Machine-learning estimates, not calculations

When hexagonal Ru(0001) deposited on rhombohedral NaErS2(0001) is calculated with surrogate r²SCAN+rVV10 (remark: this method failed a lab check: work of separation), the ideal work of separation is 0.52 J/m2.
When Sn-terminated CaSnO3(010) with a CuZn(110) overlayer is calculated with surrogate r²SCAN+rVV10 (remark: this method failed a lab check: a work of adhesion's change between two substrates), the ideal work of separation is 1.52 J/m2.
We ran surrogate r²SCAN+rVV10 on monoclinic TaSe3(001) deposited on trigonal Nd2O2S(0001) (remark: this method failed a lab check: work of separation) and found that its ideal work of separation is 0.61 J/m2.
When monoclinic Bi2O3(010) deposited on tetragonal HfO2(101) is calculated with surrogate r²SCAN+rVV10, the ideal work of separation is 0.62 J/m2.
When SnSe(100) (Pnma) deposited on β-YSF(0001) is calculated with surrogate r²SCAN+rVV10, the ideal work of separation is 0.37 J/m2.
We ran surrogate r²SCAN+rVV10 on cubic CuCl(110) deposited on cubic CrN(100) and found that its ideal work of separation is 0.87 J/m2.
When rhombohedral InGaZnO4(11-20) deposited on tetragonal Bi2O2Se(103) is calculated with surrogate r²SCAN+rVV10, the ideal work of separation is 1.03 J/m2.
When pyrochlore Bi2Ir2O7(111) deposited on trigonal HfS2(0001) is calculated with surrogate r²SCAN+rVV10 (remark: this method failed a lab check: work of separation), the ideal work of separation is 0.99 J/m2.
When monoclinic CuAl(001) deposited on cubic YPt3(111) is calculated with surrogate r²SCAN+rVV10, the ideal work of separation is 3.4 J/m2.
We ran surrogate r²SCAN+rVV10 on Pm-3m ScAl3(100) on Fm-3m Co(111) and found that its ideal work of separation is 3.78 J/m2.
When fcc Pd(100) deposited on cubic LaN(100) is calculated with surrogate r²SCAN+rVV10 (remark: this method failed a lab check: work of separation), the ideal work of separation is 2.42 J/m2.
We ran surrogate r²SCAN+rVV10 on hcp Os(10-11) deposited on hexagonal CuS(0001) and found that its ideal work of separation is 2.93 J/m2.
We ran surrogate r²SCAN+rVV10 on rutile-structured SiO2(110) with an Al(111) overlayer (remark: this method failed a lab check: a work of adhesion's change between two substrates) and found that its ideal work of separation is 0.82 J/m2.
We ran surrogate r²SCAN+rVV10 on rhombohedral RbDyS2(11-20) deposited on tetragonal Bi2O2Se(101) and found that its ideal work of separation is 0.82 J/m2.
We ran surrogate r²SCAN+rVV10 on YF3(010) with a Ba(110) overlayer (remark: this method failed a lab check: a work of adhesion's change between two substrates) and found that its ideal work of separation is 0.51 J/m2.
When Fddd TiSi2(111) on P4/mmm CoPt(101) is calculated with surrogate r²SCAN+rVV10, the ideal work of separation is 3.42 J/m2.
We ran surrogate r²SCAN+rVV10 on tetragonal Hf2Si(001) deposited on cubic LaP(100) (remark: this method failed a lab check: work of separation) and found that its ideal work of separation is 2.51 J/m2.
When RhSi(110) with an Y(0001) overlayer is calculated with surrogate r²SCAN+rVV10 (remark: this method has passed no lab check, and failed one on pairs that react), the ideal work of separation is 3.48 J/m2.
When B2O3(01−11) with a Rh(111) overlayer is calculated with surrogate r²SCAN+rVV10 (remark: this method failed a lab check: a work of adhesion's change between two substrates), the ideal work of separation is 0.48 J/m2.
We ran surrogate r²SCAN+rVV10 on stannite Ag2ZnSnS4(001) deposited on trigonal CaI2(0001) and found that its ideal work of separation is 0.28 J/m2.
When hexagonal AlB2(10-11) deposited on rhombohedral NdAlO3(10-14) is calculated with surrogate r²SCAN+rVV10 (remark: this method failed a lab check: work of separation), the ideal work of separation is 1.65 J/m2.
When tetragonal MnIr(110) deposited on cubic KBr(110) is calculated with surrogate r²SCAN+rVV10 (remark: this method failed a lab check: work of separation), the ideal work of separation is 0.59 J/m2.
When Fm-3m HgF2(111) on Cmcm DyCl3(021) is calculated with surrogate r²SCAN+rVV10, the ideal work of separation is 0.49 J/m2.
When monoclinic CoGe(110) deposited on cubic MgSe(100) is calculated with surrogate r²SCAN+rVV10 (remark: this method failed a lab check: work of separation), the ideal work of separation is 1.01 J/m2.
When P-62m TaN(11-20) on P4/mmm TiAlN2(001) [rock salt (100)] is calculated with surrogate r²SCAN+rVV10, the ideal work of separation is 3.88 J/m2.
We ran surrogate r²SCAN+rVV10 on hexagonal WB2(0001) deposited on hexagonal BeO(0001)B (remark: this method failed a lab check: work of separation) and found that its ideal work of separation is 1.49 J/m2.
We ran surrogate r²SCAN+rVV10 on tetragonal BAsO4(100) deposited on cubic KCl(100) and found that its ideal work of separation is 0.2 J/m2.
We ran surrogate r²SCAN+rVV10 on 1T-PtTe2(0001) deposited on orthorhombic BaSiO3(001) (remark: this method failed a lab check: work of separation) and found that its ideal work of separation is 0.33 J/m2.
When TiN(001) on LaGaO3(120) (orthorhombic perovskite structure) is calculated with surrogate r²SCAN+rVV10 (remark: this method failed a lab check: a work of adhesion's change between two substrates), the ideal work of separation is 1.18 J/m2.
When Fm-3m ThSe(100) on Pmn21 WTe2(001) is calculated with surrogate r²SCAN+rVV10, the ideal work of separation is 0.83 J/m2.
We ran surrogate r²SCAN+rVV10 on rhombohedral MgB9N(10-11) deposited on tetragonal KAgO(110) and found that its ideal work of separation is 1.67 J/m2.
When tetragonal Cu2ZnSiTe4(001) deposited on cubic BaSnO3(110) is calculated with surrogate r²SCAN+rVV10, the ideal work of separation is 0.81 J/m2.